Machine-learning estimates, not calculations

O₄SiZr (space group I4₁/amd), hafnium interstitial migration, zircon-type, doubly positive / estimated r2SCAN / migration barrier 0.51 eV
O₂Ti (space group P4₂/mnm), ruthenium interstitial migration, rutile, singly positive / estimated HSE06 / migration barrier 1.73 eV
CSi (space group P6₃mc), hafnium interstitial migration, 4H, singly positive / ML-predicted r2SCAN / migration barrier 2.16 eV
N₂OSi₂ (space group Cmc2₁), scandium interstitial migration, orthorhombic, singly positive / estimated HSE06 / migration barrier 0.85 eV
AlN, carbon interstitial migration, net charge +4 / ML-predicted r2SCAN / migration barrier 1.88 eV
O₃Sc₂ (space group Ia3̄), niobium interstitial migration, bixbyite, doubly positive / surrogate r2SCAN / migration barrier 2.33 eV
Al2O3 (space group R-3c), P migration by the vacancy mechanism, corundum, on Al's site, paired with a vacancy of Al, charge -1 / estimated HSE06 / migration barrier 2.72 eV
Se₂W (space group P6₃/mmc), bromine interstitial migration, bulk 2H, singly positive / ML-estimated r2SCAN / migration barrier 1.25 eV
NZr (space group Fm3̄m), zirconium-vacancy-assisted migration of zirconium-site platinum, rock-salt / estimated r2SCAN / migration barrier 3.65 eV
InP, beryllium interstitial migration, net charge 0 / ML-predicted r2SCAN / migration barrier 0.98 eV
CaF₂ (space group Fm3̄m), bromine interstitial migration, fluorite-type, singly positive / ML-estimated r2SCAN / migration barrier 1.1 eV
GeO2 (space group P42/mnm), H migration by the interstitial mechanism, rutile, charge -1 / estimated r2SCAN / migration barrier 0.68 eV
HfO₄Si (space group I4₁/amd), sulfur interstitial migration, zircon-type, net charge 0 / estimated r2SCAN / migration barrier 0.61 eV
C (space group Fd3̄m), iron interstitial migration, diamond-cubic, doubly positive / ML-r2SCAN / migration barrier 2.47 eV
GaN, chromium interstitial migration, singly positive / ML-HSE06 / migration barrier 1.53 eV
NTa (space group P6̄m2), nitrogen-vacancy-assisted migration of nitrogen-site strontium, WC-type / ML-predicted r2SCAN / migration barrier 4.66 eV
ZnSe (space group F-43m), Ru migration by the interstitial mechanism, zinc-blende, charge +3 / ML-estimated r2SCAN / migration barrier 1.1 eV
O₂Si (space group P3₂21), carbon interstitial migration, α-quartz, doubly positive / ML-estimated r2SCAN / migration barrier 1.57 eV
AlAs, arsenic-vacancy-assisted migration of arsenic-site phosphorus, singly positive / ML-r2SCAN / migration barrier 2.5 eV
In₂O₃ (space group Ia3̄), iron interstitial migration, bixbyite, singly positive / estimated HSE06 / migration barrier 0.64 eV
HfZrO4 (space group Pc), Re migration by the interstitial mechanism, ordered ferroelectric, charge +4 / ML-estimated HSE06 / migration barrier 2.72 eV
LiO₃Ta (space group R3c), boron interstitial migration, rhombohedral, singly positive / surrogate r2SCAN / migration barrier 1.2 eV
Ge (space group Fd-3m), Cd migration by the interstitial mechanism, diamond-cubic, charge 0 / surrogate r2SCAN / migration barrier 0.9 eV
LaAlO3 (space group R-3c), S migration by the interstitial mechanism, rhombohedral, charge 0 / ML-estimated HSE06 / migration barrier 1.29 eV